# Predictions of a model fitted to DFT for known or invented materials (not first-principles results)

compound, space group, system, functional, result
CsSb2F8, C2/m, -, ML-DFT (r2SCAN), interband ε2 (1.25 eV) 0.273
P₂As, "R3̄, No. 148", -, ML-HSE06+D3, net moment 0.000 μB per atom
RaTa2Cu6Pb3O12, R3m, -, ML-r2SCAN+U, predicted least direct gap 1.73 eV
Au₃RhMg₆, "P2₁/m, No. 11", -, ML-DFT (r2SCAN), resistivity times mean free path along best axis 13.7 ×10⁻¹⁶ Ω m²
In₉AgRu₂, "P4/mmm, No. 123", -, ML-DFT (r2SCAN), mean interband ε2 from 800 to 2500 nm 36.6
BaAu2P2, P3221, at 300 K, ML-DFT (r2SCAN), lattice thermal diffusivity 1.25 mm²/s
Pb₂Be₃SrN₂F₆, "Cc, No. 9", -, ML-DFT (r2SCAN), volume 13.1 Å³ per atom
ErWC2, Pnma, -, ML-DFT (r2SCAN), density 12.3 g/cm³